Machine-learning estimates, not calculations

Within ML-r2SCAN+rVV10, Rh(001) on LaAlO3(11−20) (rhombohedral perovskite structure) (remark: this method failed a lab check: a work of adhesion's change between two substrates) is found to have a work of separation of 1.73 J/m².
Within ML-r2SCAN+rVV10, Zr(0001) bonded to LiTaO3(10−10) (lithium niobate type) (remark: this method failed a lab check: a work of adhesion's change between two substrates) is found to have a work of separation of 2.32 J/m².
a film of YZn(111) (Pm-3m) on Be(0001) (P63/mmc) was studied in ML-r2SCAN+rVV10, where its work of separation equals 2.58 J/m².
Within ML-r2SCAN+rVV10, P42/mnm RuO2(100) on P4/nmm BiOI(001) (remark: this method failed a lab check: work of separation) is found to have a work of separation of 0.23 J/m².
a film of MoO2(001) (P42/mnm) on HoHg(100) (Pm-3m) was studied in ML-r2SCAN+rVV10, where its work of separation equals 3.68 J/m².
Within ML-r2SCAN+rVV10, Pnma Ir3Si4(100) on Cmcm ZrSi2(021) is found to have a work of separation of 2.74 J/m².
Within ML-r2SCAN+rVV10, a film of Zr3O(10-11) (R-3c) on ZrSiS(001) (P4/nmm) is found to have a work of separation of 2.03 J/m².
I4/mmm Y2BiO2(101) on Pnma NiGe(101) was studied in ML-r2SCAN+rVV10, where its work of separation equals 1.41 J/m².
a film of ZrRh3(110) (Pm-3m) on HoTl(110) (Pm-3m) was studied in ML-r2SCAN+rVV10, where its work of separation equals 4.19 J/m².
Within ML-r2SCAN+rVV10, P63/mmc Be(0001) on I4/mcm Ta2Ni(110) is found to have a work of separation of 4.4 J/m².
Co(0001) on N-ended TaN(11−21) (ε-TaN structure) was studied in ML-r2SCAN+rVV10 (remark: this method has passed no lab check, and failed one on pairs that react), where its work of separation equals 3.37 J/m².
a film of ZrAl3(001) (I4/mmm) on ScF3(100) (Pm-3m) was studied in ML-r2SCAN+rVV10 (remark: this method failed a lab check: work of separation), where its work of separation equals 0.78 J/m².
Within ML-r2SCAN+rVV10, Sr(001) bonded to OsO2(110) (rutile type) (remark: this method has passed no lab check, and failed one on pairs that react) is found to have a work of separation of 2.82 J/m².
a film of LaS(100) (Fm-3m) on CaMg2As2(10-11) (P-3m1) was studied in ML-r2SCAN+rVV10 (remark: this method failed a lab check: work of separation), where its work of separation equals 1.04 J/m².
a film of SrNbO3(010) (Pnma) on SrMg2Bi2(0001) (P-3m1) was studied in ML-r2SCAN+rVV10 (remark: this method failed a lab check: work of separation), where its work of separation equals 1.33 J/m².
Within ML-r2SCAN+rVV10, P63/mmc Hf(0001) on Immm K2PtS2(011) (remark: this method failed a lab check: work of separation) is found to have a work of separation of 1.28 J/m².